Learned estimates of DFT results for real and hypothetical materials (not simulated directly)

ML-r²SCAN run on Zn2SiF8 (P2_1/c, No. 14) finished: hole mass = 6 m_0
ML-r²SCAN run on Na2HAt (P4/nmm, No. 129) finished: hole mass = 1.7 m_0
ML-r²SCAN run on ordered Zr0.75Ti0.25SO5 (Pnma, No. 62) finished: hole mass = 9 m_0
ML-r²SCAN+U run on FeAlRh2O6 (R3, No. 146) finished: hole mass = 5 m_0
ML-r²SCAN run on Hf3GeO8 (P-1) finished: hole mass = 4 m_0
ML-r²SCAN+rVV10 run on Rb2WSSe2 (C2/m, No. 12) finished: hole mass = 2.2 m_0
ML-r²SCAN+rVV10 run on NaBaSbBr6 (R-3, No. 148) finished: hole mass = 4 m_0
ML-r²SCAN+rVV10 run on C9H16O (P3_1, No. 144) finished: hole mass = 13 m_0
ML-r²SCAN+rVV10 run on Ti2SnO5 (P31m, No. 157) finished: hole mass = 1.2 m_0
ML-r²SCAN+U run on LuRu2CrO6 (C2/c, No. 15) finished: hole mass = 4 m_0
ML-r²SCAN run on TiTaSbO6 (C2, No. 5) finished: hole mass = 1.5 m_0
an ML model of a calculation of effective masses (r²SCAN on HSE06's structure, without spin-orbit coupling) run on LiScO2 (Cm, No. 8) finished: mean hole effective mass mh* = 1.9 m_0
ML-r²SCAN run on Sn6B10O21 (P-1, No. 2) finished: hole mass = 2.6 m_0
ML-r²SCAN run on MgTi2O2(PO4)2 (P2_1/c, No. 14) finished: hole mass = 5 m_0
ML-r²SCAN+rVV10 run on Rb6AuH3Cl2 (C2/m, No. 12) finished: hole mass = 4 m_0
ML-r²SCAN run on Ba3Ti3GaSbO13 (C2, No. 5) finished: hole mass = 5 m_0
ML-r²SCAN run on CaTm2O4 (Pnma, No. 62) finished: hole mass = 2.5 m_0
ML-r²SCAN+U run on CoP2O6 (P-31m, No. 162) finished: hole mass = 6 m_0
ML-r²SCAN+rVV10 run on BaPb2Se3 (Immm) finished: hole mass = 0.4 m_0
ML-r²SCAN+rVV10, without spin-orbit coupling, averaged at 300 K, over all directions run on FrNa2NbSe4 (I-42m) finished: mean hole effective mass mh* = 1.8 m_0
ML-r²SCAN run on CuInCr2O8 (C2/c, No. 15) finished: hole mass = 3 m_0
ML-r²SCAN run on K2TiH6 (Ama2, No. 40) finished: hole mass = 2.8 m_0
ML-r²SCAN run on Si3H4 (I-42d, No. 122) finished: hole mass = 1.2 m_0
ML-r²SCAN run on Cs2TlIr3F12 (C2, No. 5) finished: hole mass = 9 m_0
ML-r²SCAN+rVV10 run on C11H10ClNF2S (P-1, No. 2) finished: hole mass = 10 m_0
ML-r²SCAN run on Al3Ga9C3N8 (Pccn, No. 56) finished: hole mass = 1.1 m_0
ML-r²SCAN run on K2Sn(OH)6 (R-3, No. 148) finished: hole mass = 9 m_0
ML-r²SCAN+rVV10 run on C12H9GdN2O8 (Cc, No. 9) finished: hole mass = 10 m_0
ML-r²SCAN run on Li3BaHoO4 (P2_1/m, No. 11) finished: hole mass = 2.1 m_0
ML-r²SCAN run on Li4BrN (Fmm2, No. 42) finished: hole mass = 4 m_0
ML-r²SCAN+rVV10 run on ordered Cs0.75Rb0.25AgTe (C2/m, No. 12) finished: hole mass = 0.6 m_0
ML-r²SCAN, averaged at 300 K, over all directions run on TaNbSi2N6 (P21) finished: mean hole effective mass mh* = 1.6 m_0